The numbers that follow are not calculations or measurements: all are machine-learned estimates of what the specified method would give. Some random noise has been added.

For the neutral-state binding energy for the 1NN complex of Bi on the Si sublattice with the Co_i defect in orthorhombic Si2N2O, the ML-predicted HSE06 value is 2.71 eV.
We report the ML-predicted HSE06 neutral-state binding energy for Si occupying one Te site with F on the Mo sublattice as its nearest neighbour in monolayer MoTe2 as 3.26 eV.
Going by ML-predicted HSE06, the pair binding energy for the 1NN complex of the Bi-on-Hf substitution with an extra Mn atom between lattice sites in HfO2 (P21/c) (remark: all defects neutral) should be about 1.07 eV.
The value we adopt for the ML-predicted HSE06 binding energy (neutral pair relative to its separate neutral parts, positive if bound) of wurtzite BeO with the N interstitial sitting right next to an interstitial Pt atom is 6.72 eV.
Within the ML-predicted HSE06 approximation, the neutral binding energy (referenced to the two isolated neutral defects, positive if pairing is favoured) for an added Cr atom on top of the layer as a nearest neighbour of the H-on-S substitution in monolayer WS2 takes the value 2.8 eV.
